# Predictions of a model fitted to DFT for known or invented materials (not simulated directly)

Cu₂GaS₃ (Cc), neutral V_Cu defect, in the copper-rich limit by ML-r2SCAN+rVV10 -> formation energy 1.65 eV
Cu₂PuSiS₄ (Pmn2₁), neutral V_S defect, in the sulfur-rich limit by ML-r2SCAN -> formation energy 3.06 eV
GeSiS₃ (P1), neutral V_S defect, in the sulfur-rich limit by ML-r2SCAN+rVV10 -> formation energy 2.17 eV
ZrCo₅P₃ (P2₁/m), neutral V_Zr defect, in the zirconium-rich limit by ML-r2SCAN -> formation energy 3.61 eV
Hf₁₂InGa₂Te₃C₆ (P6₃/mmc), neutral V_Te defect, in the tellurium-rich limit by ML-r2SCAN -> formation energy 3.14 eV
Hf₂TiN₄ (Pnma), neutral V_Hf defect, in the hafnium-rich limit by ML-r2SCAN -> formation energy 9.87 eV
AcFe4P12 (Im-3), neutral Fe vacancy, Fe-rich by ML-r2SCAN -> formation energy 3.12 eV
Mg2SnGeTe3Se3 (P21), neutral Mg vacancy, Mg-rich by ML-r2SCAN+rVV10 -> formation energy 3.81 eV
Sr9Bi2Te6 (Cmc21), neutral Te vacancy, Te-rich by ML-r2SCAN+rVV10 -> formation energy 4.47 eV
Ba₂CoSbO₆ (I4/mmm), neutral V_O defect, in the oxygen-rich limit by ML-r2SCAN -> formation energy 2.64 eV
Ca2SnGeN4 (Pmn21), neutral N vacancy, N-rich by ML-r2SCAN -> formation energy 1.59 eV
RbNbS₂ (P6₃/mmc), neutral V_S defect, in the sulfur-rich limit by ML-r2SCAN -> formation energy 4.30 eV
Cu₂CdSiTe₂S₂ (C2), neutral V_Te defect, in the tellurium-rich limit by ML-r2SCAN -> formation energy 2.11 eV
tristrontium dinitride (R3̄c), neutral V_N defect, in the nitrogen-rich limit by ML-r2SCAN -> formation energy 1.30 eV
Hf₄Ni₉Sn₈Pt₂Pb₄ (P4/mbm), neutral V_Ni defect, in the nickel-rich limit by ML-r2SCAN -> formation energy 0.44 eV
SrAu₂Al₃ (P1), neutral V_Al defect, in the aluminum-rich limit by ML-r2SCAN -> formation energy 1.26 eV